| formula | functional | remark | result |
|---|---|---|---|
| P-6m2 WN(10-10) contact on Fm-3m LiF(100) | ML-r2SCAN+rVV10 with HSE06 band edges | this method failed a lab check | Schottky barrier Φn 5.58 eV |
| monolayer Bi2Te3 in contact with In(001) | ML-r2SCAN+rVV10 | - | unrelaxed work of separation W_sep 0.42 J m⁻² |